Rough figures, taken from calculations and perturbed at random.

The approximate r2SCAN data give the interface segregation energy E_seg with respect to bulk Ge for Ge on (110) Si with Al substitution for either Ge or Si at the interface (2D concentration of 0.8×10¹⁴ atoms per cm²) as 0.07 eV.
The approximate PBE0 data give the binding energy ((Cl_O–V_O)⁵⁺ from Cl_O³⁺ + V_O²⁺, isolated defects minus complex) for the vacancy-chlorine pair (VO–ClO) in baddeleyite (zirconium oxide) (remark: Cl_O–v_O(+5) may not be converged; the host may rearrange around Cl_O(+3)) as about -0.30 eV.
Here the ΔEc (KNbO3 relative to LaAl0.5Y0.5O3) for the LaAl0.5Y0.5O3–KNbO3 heterointerface on LaAl0.5Y0.5O3(001) (remark: this method failed a lab check: barrier for electrons) is given by approximate dielectric-dependent hybrid with spin–orbit coupling as -3.72 eV.
[approximate r2SCAN] The E(impurity in Ge) − E(impurity in Si) for F as an interstitial at the interface of Ge on Si(001) (1.69×10¹⁴ per cm²) is about -0.16 eV.
What does approximate r2SCAN give for the energy on the P site in the fourth atomic layer of InP relative to the main interface site of O in place of As or P at the interface of In0.5Ga0.5As on InP(001) (1.43×10¹⁴ per cm²)? about 0.06 eV.
This section concerns Se in place of As at the interface of In0.25Ga0.75As on GaAs(001) (1.56×10¹⁴ per cm²), whose bulk-to-interface segregation energy ΔE_seg (GaAs bulk reference) in approximate HSE06 is about -0.12 eV.
Question: For the orthorhombic YF3(010)/tetragonal InGaSb2(100) [zincblende (110)] heterojunction, what is the ΔEv (YF3 relative to InGaSb2) in approximate r2SCAN+rVV10 with HSE06 band edges? Answer: about -6.9 eV.
Approximate r2SCAN puts the bulk-to-interface segregation energy ΔE_seg (GaAs bulk reference) for the B-on-Ga or B-on-In substitutional defect at the interface of In0.25Ga0.75As on (001) GaAs (2D concentration of 1.56×10¹⁴ atoms per cm²) at about -0.09 eV.
